Machine-learning estimates, not calculations

Y3Ge5(010) grown on BaH2(011) by ML-estimated r²SCAN+rVV10 (remark: this method failed a lab check: work of separation) → interface separation energy 1.22 J/m²
Ti2O3(01-12) grown on α-W(110) by ML-estimated r²SCAN+rVV10 → interface separation energy 2.91 J/m²
YNi2(100) grown on GaF3(01-12) by ML-estimated r²SCAN+rVV10 (remark: this method failed a lab check: work of separation) → interface separation energy 3.09 J/m²
Ag(100) grown on HoTl(110) by ML-estimated r²SCAN+rVV10 → interface separation energy 1.96 J/m²
SrMg(111) grown on Ta6S(001) by ML-estimated r²SCAN+rVV10 → interface separation energy 2.36 J/m²
Cmcm CaSO4(100) on I-42d AgInSe2(101) by ML-estimated r²SCAN+rVV10 → interface separation energy 0.27 J/m²
Tl(10-11) grown on BeSiN2(010) by ML-estimated r²SCAN+rVV10 (remark: this method failed a lab check: work of separation) → interface separation energy 0.77 J/m²
Ir(110) grown on Ni3C(10-14) by ML-estimated r²SCAN+rVV10 → interface separation energy 5.53 J/m²